Estimates, from a fitted model

# ML-estimated elastic constant C12 [GPa]
SiMo5C2, 200
Mn0.03Mg0.97H2O2, 43
MnPtNi, 120
N1.3O0.7, 4.1
BVO4 (P3121), 24
Cs2LiInI6, 9
Mo3Sb6.2Te0.8, 75
NdRu4S12, 66
Ta3Bi, 100
Fe0.4Ru0.6, 160
Fe0.68Cr1.32O3, 160
Cs3Co3NiF11, 35
Fe2.533Co0.447O4, 150
LuRh2B2C, 180
Ag3Pt, 130
Bi0.96Sb0.04 (R-3m), 25